{"formula": "Nb10SiSnRh12", "sg": "Cmmm", "case": "(100) surface", "xc": "ML-DFT (r2SCAN)", "work function [eV]": 4.4}
{"formula": "BiScO₃/LaAl₀.₅Sc₀.₅O₃ interface, pseudomorphic on BaHf₀.₇₅Ge₀.₂₅O₃(001)", "xc": "an ML model of a dielectric-dependent hybrid with spin–orbit coupling", "remark": "this method failed a lab check", "electron barrier from the first layer into the second [eV]": 1.9}
{"formula": "interface between CuPd(110) and CaSnO₃(001)", "xc": "ML-r²SCAN+rVV10 with HSE06 band edges", "electron barrier [eV]": 1.1}
{"formula": "interface between Tl(0001) and TiAl-ended Ti₃AlC(001)", "xc": "ML-r²SCAN+rVV10", "remark": "this method failed a lab check", "work of separation [J/m²]": 1.5}
{"formula": "SiGe (Ge content 96.875%)/Si₀.₁₂₅Ge₀.₈₄₃₇₅Sn₀.₀₃₁₂₅ interface, pseudomorphic on Ge(110)", "xc": "ML-HSE06 with spin–orbit coupling", "remark": "this method failed a lab check", "hole barrier from the first layer into the second [eV]": 0.0}
{"formula": "Hf₇Nb₃₀Mo₇", "sg": "Immm, No. 71", "xc": "ML-DFT (r2SCAN)", "estimated band gap [eV]": 0.0}
{"formula": "a-HfO₂ covered by crystalline Sr₃TiC₄", "xc": "ML-DFT (r2SCAN)", "remark": "a learned potential made the glass", "unrelaxed work of separation [J/m²]": 2.7}
{"formula": "RbSc(CO₃)₂", "sg": "C2/c, No. 15", "xc": "ML-DFT (r2SCAN)", "shear modulus [GPa]": 26}
{"formula": "LiCrCoAsO6", "sg": "Pnma", "xc": "ML-r²SCAN+U and HSE06", "electronic permittivity": 3.8}
{"formula": "Y₃Nb₁₈Ni₂Mo", "sg": "I4/mmm, No. 139", "xc": "ML-DFT (r2SCAN)", "shear modulus [GPa]": 39}
{"formula": "CaBiCuSe₃", "sg": "P2₁/m, No. 11", "xc": "ML-hybrid DFT (HSE06)", "estimated band gap [eV]": 1.5}
{"formula": "a-CoMo (atomic ratio Co:Mo = 88:12)", "xc": "ML-DFT (r2SCAN)", "remark": "a learned potential made the glass", "density [g/cm³]": 9.2}
{"formula": "In0.8125Ga0.1875As0.6875P0.3125/In0.1875Ga0.8125As0.6875P0.3125 on GaAs(110)", "xc": "ML-HSE06 with spin–orbit coupling", "remark": "this method failed a lab check", "hole barrier from the first layer into the second [eV]": 0.3}
{"formula": "melt-quenched amorphous Si–Al–O–N (20.6 at.% Si, 18.2 at.% Al, 46.5 at.% O and 14.7 at.% N)", "xc": "ML-DFT (r2SCAN)", "remark": "a learned potential made the glass", "formation energy [eV/atom]": -2.5}
{"formula": "InGaAs (In content 56.25%)/InP interface, pseudomorphic on GaAs(001)", "xc": "ML-HSE06 with spin–orbit coupling", "remark": "this method failed a lab check", "electron barrier from the first layer into the second [eV]": 0.3}
{"formula": "(1 0 3) Y₅Ga surface", "sg": "P4/mmm, No. 123", "xc": "ML-DFT (r2SCAN)", "surface energy [J/m²]": 1.0}
{"formula": "magnetoplumbite-type SrAl₁₂O₁₉", "xc": "ML-r²SCAN+rVV10", "bulk modulus [GPa]": 211}
{"formula": "(101̄4) NaY₂InS₄ surface", "sg": "R3̄m, No. 166", "case": "from the bulk band edges", "xc": "ML-hybrid DFT (HSE06)", "ionization energy [eV]": 4.5}
{"formula": "monolayer PdSe2 on Al(100)", "xc": "ML-r²SCAN+rVV10", "unrelaxed work of separation [J/m²]": 3.7}
{"formula": "melt-quenched amorphous Si₂₄.₃B₅.₄P₂.₇Ge₁.₄O₆₆.₂", "xc": "ML-r²SCAN+rVV10", "remark": "a learned potential made the glass", "density [g/cm³]": 2.2}
{"formula": "orthorhombic perovskite CaHfS₃", "xc": "ML-hybrid DFT (HSE06)", "electronic permittivity": 6.9}
{"formula": "KWCl6", "sg": "C2/c", "xc": "ML-r²SCAN+U+rVV10", "bulk modulus [GPa]": 16}
{"formula": "(112̄2) InNb₃S₆ surface", "sg": "P6₃/mcm, No. 193", "xc": "ML-DFT (r2SCAN)", "work function [eV]": 4.6}
{"formula": "Co₃In₂Ge₂", "sg": "C2/m, No. 12", "xc": "ML-DFT (r2SCAN)", "formation energy [eV per atom]": 0.1}
{"formula": "Cu₂ZnSiTe₄", "sg": "I4̄2m, No. 121", "xc": "ML-HSE06+D3", "electronic permittivity": 9}
{"formula": "InGaAs (In content 56.25%)/AlAs₀.₂₅P₀.₃₁₂₅Sb₀.₄₃₇₅ interface, pseudomorphic on InP(001)", "xc": "ML-HSE06 with spin–orbit coupling", "remark": "this method failed a lab check", "hole barrier from the first layer into the second [eV]": 0.1}
{"formula": "I-43d Bi4Ge3O12(100) on C2/c Y2MoO6(010)", "xc": "ML-r²SCAN+rVV10 with HSE06 band edges", "valence offset (film less substrate) [eV]": -0.1}
{"formula": "Fd-3m MgAl2O4(100) on Fm-3m HfO2(111)", "xc": "ML-r²SCAN+rVV10 with HSE06 band edges", "valence offset (film less substrate) [eV]": -1.0}
{"formula": "Sr₂TaGaS₉O₉", "sg": "P3̄m1, No. 164", "xc": "ML-DFT (r2SCAN)", "formation energy [eV per atom]": -1.7}
{"formula": "(2 1 1̄) Li₃BaAl surface", "sg": "P2₁/m, No. 11", "xc": "ML-DFT (r2SCAN)", "work function [eV]": 2.7}
{"formula": "a-ZrO₂ covered by crystalline Hf₃VC₄, with 4.5 interfacial O atoms per nm²", "xc": "ML-DFT (r2SCAN)", "remark": "a learned potential made the glass", "unrelaxed work of separation [J/m²]": 4.2}
{"formula": "amorphous Hf56Zr27Al17 oxide", "xc": "ML-r²SCAN with HSE06's shift", "remark": "a learned potential made the glass; this method failed a lab check", "estimated Tauc gap [eV]": 5.3}